Estimates from a network trained on simulations for known or invented materials (not calculations)

| formula | method | remark | conduction band lineup (SrHf₀.₅Sn₀.₅O₃ measured from PbZrO₃) [eV] |
|---|---|---|---|
| PbZrO₃/SrHf₀.₅Sn₀.₅O₃ heterostructure, (001) orientation, at the in-plane lattice constant of CaHfO₃ | an ML model of a dielectric-dependent hybrid with spin–orbit coupling | this method failed a lab check | 2.2 |